Machine-learning estimates, not calculations

wurtzite ZnO [P63mc], F on O's site next to interstitial Ni by ML-estimated hybrid DFT (HSE06) => E_bind (Fermi level in the middle of the gap, > 0 is attractive) -0.58 eV
2H-tungsten disulphide, (Nb_W–Ta_W) defect complex by ML-estimated hybrid DFT (HSE06) => E_bind (Fermi level in the middle of the gap, > 0 is attractive) -0.67 eV
CuAu-I ordered InGaAs2 [P-4m2], La on Ga's site next to Sn on In's site, an ordered alloy by ML-estimated hybrid DFT (HSE06) => E_bind ((La_Ga-Sn_In)^{1+} formed from La_Ga^{0} + Sn_In^{1+}, > 0 is attractive) 0.04 eV
cubic Sc2O3 [Ia-3], C on Sc's site next to P on Sc's site by estimated hybrid DFT (HSE06) => E_bind ((C_Sc-P_Sc)^{3-} formed from C_Sc^{3-} + P_Sc^{0}, > 0 is attractive) 2.56 eV
alpha-germanium, (In_Ge–Si_Ge) defect complex by estimated hybrid DFT (HSE06) => E_bind ((In_Ge-Si_Ge)^{1-} formed from In_Ge^{1-} + Si_Ge^{0}, > 0 is attractive) 0 eV
cubic ZnS, B on Zn's site next to Ge on Zn's site by ML-estimated hybrid DFT (HSE06) => E_bind (Fermi level in the middle of the gap, > 0 is attractive) 0.28 eV
monoclinic hafnia [P2_1/c], (Li_Hf–Sn_Hf) defect complex by ML-predicted hybrid DFT (HSE06) => E_bind (neutral pair from neutral constituents, > 0 is attractive) 0.25 eV
α-quartz silicon dioxide, (Sn_Si–N_i) defect complex by surrogate hybrid DFT (HSE06) => E_bind ((Sn_Si-N_i)^{0} formed from Sn_Si^{0} + N_i^{0}, > 0 is attractive) 0.37 eV
4H-silicon carbide [P6_3mc], (Be_Si–N_Si) defect complex by surrogate hybrid DFT (HSE06) => E_bind ((Be_Si-N_Si)^{0} formed from Be_Si^{1-} + N_Si^{1+}, > 0 is attractive) 0.97 eV
cubic gallium antimonide, (K_Ga–Cl_i) defect complex by ML-predicted hybrid DFT (HSE06) => E_bind ((K_Ga-Cl_i)^{0} formed from K_Ga^{1-} + Cl_i^{1+}, > 0 is attractive) 0.76 eV
InGaZnO4 (IGZO) [P2/m], (Mg_In–Fe_i) defect complex, an ordered alloy by surrogate hybrid DFT (HSE06) => E_bind ((Mg_In-Fe_i)^{1+} formed from Mg_In^{1-} + Fe_i^{2+}, > 0 is attractive) 1.27 eV
2H-WSe2 [P63/mmc], Nb on W's site next to Ti on W's site by surrogate hybrid DFT (HSE06) => E_bind (neutral pair from neutral constituents, > 0 is attractive) 0.06 eV
B1 magnesia, (N_O–Y_Mg) defect complex by ML-estimated hybrid DFT (HSE06) => E_bind ((N_O-Y_Mg)^{0} formed from N_O^{1-} + Y_Mg^{1+}, > 0 is attractive) 0.8 eV
HfZrO4 (HZO) [Pc], (Ga_Hf–Sc_Zr) defect complex, an ordered alloy by ML-predicted hybrid DFT (HSE06) => E_bind ((Ga_Hf-Sc_Zr)^{1+} formed from Ga_Hf^{1+} + Sc_Zr^{0}, > 0 is attractive) 0.84 eV
β-gallium(III) oxide [C2/m], (Cu_Ga–Sn_Ga) defect complex by surrogate hybrid DFT (HSE06) => E_bind ((Cu_Ga-Sn_Ga)^{1+} formed from Cu_Ga^{0} + Sn_Ga^{1+}, > 0 is attractive) 0.13 eV
2H-molybdenum disulphide, (Co_i–Cu_i) defect complex by surrogate hybrid DFT (HSE06) => E_bind ((Co_i-Cu_i)^{1+} formed from Co_i^{1+} + Cu_i^{0}, > 0 is attractive) 0.22 eV
wurtzite aluminum nitride, (As_N–Ti_Al) defect complex by ML-predicted hybrid DFT (HSE06) => E_bind (Fermi level at the valence band maximum, > 0 is attractive) -0.98 eV
wurtzite GaN [P63mc], Br on N's site next to Sc on Ga's site by ML-hybrid DFT (HSE06) => E_bind ((Br_N-Sc_Ga)^{0} formed from Br_N^{0} + Sc_Ga^{0}, > 0 is attractive) 0.25 eV
HfSiO4 (hafnium orthosilicate) [I4_1/amd], (Sc_Si–Ni_i) defect complex by surrogate hybrid DFT (HSE06) => E_bind ((Sc_Si-Ni_i)^{3-} formed from Sc_Si^{1-} + Ni_i^{2-}, > 0 is attractive) -0.25 eV
BN [F-43m], Hf on B's site next to Ta on B's site by ML-estimated hybrid DFT (HSE06) => E_bind (Fermi level at the valence band maximum, > 0 is attractive) -1.01 eV
cubic boron arsenide, (Ga_B–Fe_i) defect complex by ML-estimated hybrid DFT (HSE06) => E_bind ((Ga_B-Fe_i)^{1+} formed from Ga_B^{0} + Fe_i^{1+}, > 0 is attractive) 0.13 eV
alpha-aluminum oxide [R-3c], (K_Al–H_i) defect complex by ML-predicted hybrid DFT (HSE06) => E_bind ((K_Al-H_i)^{0} formed from K_Al^{1-} + H_i^{1+}, > 0 is attractive) 1.41 eV
alpha-SnO [P4/nmm], Ba on Sn's site next to interstitial Cu by estimated hybrid DFT (HSE06) => E_bind (neutral pair from neutral constituents, > 0 is attractive) 0.06 eV
rhombohedral LAO [R-3c], (B_Al–Zr_Al) defect complex by ML-predicted hybrid DFT (HSE06) => E_bind (neutral pair from neutral constituents, > 0 is attractive) 0.23 eV
zinc-blende SiGe, (In_Si–C_i) defect complex, an ordered alloy by estimated hybrid DFT (HSE06) => E_bind (neutral pair from neutral constituents, > 0 is attractive) 0.83 eV
monoclinic ZrO2 [P21/c], N on O's site next to Te on O's site by ML-hybrid DFT (HSE06) => E_bind ((N_O-Te_O)^{1+} formed from N_O^{1-} + Te_O^{2+}, > 0 is attractive) 1.79 eV
3C-gallium(III) phosphide, (F_P–Mg_Ga) defect complex by estimated hybrid DFT (HSE06) => E_bind ((F_P-Mg_Ga)^{1-} formed from F_P^{0} + Mg_Ga^{1-}, > 0 is attractive) 1.05 eV
fluorite calcium fluoride, (Se_F–Be_i) defect complex by surrogate hybrid DFT (HSE06) => E_bind ((Se_F-Be_i)^{3+} formed from Se_F^{1+} + Be_i^{2+}, > 0 is attractive) -0.41 eV
cubic yttria, (Ag_Y–Ge_Y) defect complex by ML-hybrid DFT (HSE06) => E_bind (neutral pair from neutral constituents, > 0 is attractive) 3.84 eV
B3 aluminum arsenide, (P_Al–Ta_Al) defect complex by surrogate hybrid DFT (HSE06) => E_bind ((P_Al-Ta_Al)^{4+} formed from P_Al^{2+} + Ta_Al^{2+}, > 0 is attractive) -1.32 eV
bixbyite indium(III) oxide, (Mn_In–O_i) defect complex by ML-estimated hybrid DFT (HSE06) => E_bind ((Mn_In-O_i)^{0} formed from Mn_In^{0} + O_i^{0}, > 0 is attractive) 0.73 eV
cubic cadmium telluride, (I_Te–In_Cd) defect complex by ML-predicted hybrid DFT (HSE06) => E_bind ((I_Te-In_Cd)^{0} formed from I_Te^{1+} + In_Cd^{1+} + 2 e⁻, > 0 is attractive) -0.05 eV